Learned estimates of DFT results for known or invented materials:

Q: What does ML-r²SCAN+D3 give for glassy Sn₀.₃₄S₀.₂₇Sb₀.₂₂Se₀.₁₇ (remark: a learned potential made the glass)?
A: The formation energy per atom (ΔE_f) is -0.2 eV/atom.

Q: What does ML-r²SCAN give for glassy Si₀.₅₆Al₀.₃₃Sr₀.₁₁Ox (remark: a learned potential made the glass)?
A: The formation energy per atom (ΔE_f) is -3.0 eV/atom.

Task: estimate the ML-r²SCAN result for amorphous La54Ge23Ta23 oxide (remark: a learned potential made the glass).
Answer: formation energy per atom (ΔE_f) -3.2 eV/atom

Q: What does ML-r²SCAN give for amorphous As60Sc21Y19 oxynitride with 20% N (remark: a learned potential made the glass)?
A: The formation energy per atom (ΔE_f) is -2.3 eV/atom.

Q: What does ML-r²SCAN give for glassy Si₀.₈₇Y₀.₁₃Ox (remark: a learned potential made the glass)?
A: The formation energy per atom (ΔE_f) is -3.0 eV/atom.

Q: What does ML-r²SCAN give for glassy silicon tantalum aluminum oxynitride (Si₀.₆₇Ta₀.₂₈Al₀.₀₅O₁.₅₆₅N₀.₃₆₇) (remark: a learned potential made the glass)?
A: The formation energy per atom (ΔE_f) is -2.5 eV/atom.

Task: estimate the ML-r²SCAN result for glassy Mg₀.₄₅Si₀.₃₆Y₀.₁₁Ti₀.₀₈Ox (remark: a learned potential made the glass).
Answer: formation energy per atom (ΔE_f) -3.1 eV/atom

Q: What does ML-r²SCAN+D3 give for glassy Se₀.₄₇Si₀.₃₄As₀.₁Te₀.₀₉ (remark: a learned potential made the glass)?
A: The formation energy per atom (ΔE_f) is -0.2 eV/atom.

Task: estimate the ML-r²SCAN result for glassy Si₀.₇₄Y₀.₁₄Al₀.₁₂Ox (remark: a learned potential made the glass).
Answer: formation energy per atom (ΔE_f) -3.1 eV/atom

Task: estimate the ML-r²SCAN+D3 result for glassy Se₀.₄₈As₀.₃₅Si₀.₁S₀.₀₇ (remark: a learned potential made the glass).
Answer: formation energy per atom (ΔE_f) -0.1 eV/atom

Task: estimate the ML-r²SCAN+D3 result for glassy Te₀.₇₈Si₀.₂₂ (remark: a learned potential made the glass).
Answer: formation energy per atom (ΔE_f) 0.1 eV/atom

Q: What does ML-r²SCAN+D3 give for glassy Se₀.₃₆As₀.₃₂Te₀.₁₉Ge₀.₁₃ (remark: a learned potential made the glass)?
A: The formation energy per atom (ΔE_f) is 0.0 eV/atom.

Q: What does ML-r²SCAN give for amorphous Si54Ta38Sc8 oxynitride with 40% N (remark: a learned potential made the glass)?
A: The formation energy per atom (ΔE_f) is -2.1 eV/atom.

Task: estimate the ML-r²SCAN+D3 result for glassy Te₀.₅₆Ge₀.₂₅Se₀.₁Si₀.₀₅As₀.₀₄ (remark: a learned potential made the glass).
Answer: formation energy per atom (ΔE_f) 0.0 eV/atom

Task: estimate the ML-r²SCAN+D3 result for glassy Se₀.₆₆S₀.₁₉Si₀.₀₉Sb₀.₀₆ (remark: a learned potential made the glass).
Answer: formation energy per atom (ΔE_f) -0.1 eV/atom

Task: estimate the ML-r²SCAN result for glassy silicon aluminum scandium oxynitride (Si₀.₆₁Al₀.₃₂Sc₀.₀₇O₁.₀₃₈N₀.₅₁₁) (remark: a learned potential made the glass).
Answer: formation energy per atom (ΔE_f) -2.3 eV/atom